Rough figures, taken from calculations and perturbed at random

| crystal | system | method | remark | +1/0 level, VBM-referenced [eV] |
|---|---|---|---|---|
| quartz-type GeO2 | N at an O site paired with substitutional Y on the Ge sublattice | approximate HSE06 | N_O–Y_Ge can rearrange into a lower defect; the host may rearrange around N_O–Y_Ge(+1) | 2.95 |